Estimated by a model fitted to DFT

zinc-blende SiGe, F at an interstitial site adjacent to Mn at an interstitial site (F_{i}–Mn_{i}), alloy in an ordered configuration by ML-predicted HSE => binding energy E_b (neutral defects, energy cost of separating the pair) 1.57 eV
cubic CeO2, Nb incorporated on the Ce sublattice adjacent to Li at an interstitial site (Nb_{Ce}–Li_{i}) by estimated HSE => binding energy E_b (Nb_{Ce}[-] + Li_{i}[+] → (Nb_{Ce}-Li_{i})[0], energy cost of separating the pair) 0.52 eV
Cu2O (space group Pn-3m), Ca incorporated on the Cu sublattice adjacent to Mn incorporated on the Cu sublattice (CaCu–MnCu) by ML-predicted HSE => binding energy E_b (Ca_{Cu}[+] + Mn_{Cu}[0] + e⁻ → (Ca_{Cu}-Mn_{Cu})[0], energy cost of separating the pair) 0.59 eV
Ag (space group Fm-3m), In migration by the vacancy mechanism, fcc, on Ag's site, paired with a vacancy of Ag by surrogate r²SCAN => migration barrier 0.67 eV
4H-SiC (space group P6_3mc), vacancy-mediated vanadium diffusion on the Si sublattice, q=+1 by ML-estimated r²SCAN => migration barrier 5.41 eV
rutile TiO2 (space group P4_2/mnm), Al hopping between interstitial positions, q=+1 by surrogate HSE => migration barrier 1.06 eV
CuAu-I ordered GaInAs2, Si incorporated on the In sublattice adjacent to F at an interstitial site (Si_{In}–F_{i}), alloy in an ordered configuration by ML-predicted HSE => binding energy E_b (Si_{In}[+] + F_{i}[-] → (Si_{In}-F_{i})[0], energy cost of separating the pair) 0.46 eV
GaAs (space group F-43m), Re migration by the interstitial mechanism, zinc-blende, charge +2 by surrogate HSE => migration barrier 1.47 eV
diamond cubic Si (space group Fd-3m), interstitial Li next to interstitial Li by ML-predicted HSE => binding energy E_b (Li_{i}[+] + Li_{i}[+] + 2 e⁻ → (Li_{i}-Li_{i})[0], energy cost of separating the pair) -0.03 eV
Al2O3 (space group C2/m), Co migration by the interstitial mechanism, θ-phase, charge +2 by ML-estimated r²SCAN => migration barrier 0.51 eV
antiferrodistortive TiSrO3, Ag incorporated on the Sr sublattice adjacent to Sb incorporated on the Ti sublattice (AgSr–SbTi) by ML-predicted HSE => binding energy E_b (Fermi level at the host's own trapped hole's level, energy cost of separating the pair) 0.02 eV
tetragonal SnO (space group P4/nmm), Cr hopping between interstitial positions, q=+1 by ML-r²SCAN => migration barrier 0.64 eV
wurtzite AlN (space group P63mc), Ga on Al's site next to Re on Al's site by estimated HSE => binding energy E_b (Ga_{Al}[0] + Re_{Al}[+] → (Ga_{Al}-Re_{Al})[+], energy cost of separating the pair) 0.01 eV
rhombohedral TaLiO3 (space group R3c), Ge hopping between interstitial positions, q=+2 by ML-r²SCAN => migration barrier 1.49 eV
bixbyite In2O3, S incorporated on the O sublattice adjacent to a native O interstitial (S_{O}–O_{i}) by ML-estimated HSE => binding energy E_b (S_{O}[4+] + O_{i}[+] → (S_{O}-O_{i})[5+], energy cost of separating the pair) 2.06 eV
β-Ga2O3 (space group C2/m), Te hopping between interstitial positions, q=-2 by ML-r²SCAN => migration barrier 1.01 eV